formula & space group & functional & remark & result \\
\hline
strontium europium aluminum oxide SrEuAl$_{3}$O$_{7}$ & Cmm2 & ML-r²SCAN & - & G-modulus 60 GPa \\
BaPdPtAl2 & P4/nmm & ML-r²SCAN & without LO-TO splitting & highest phonon wavenumber at q = 0 (without LO–TO splitting) 294 1/cm \\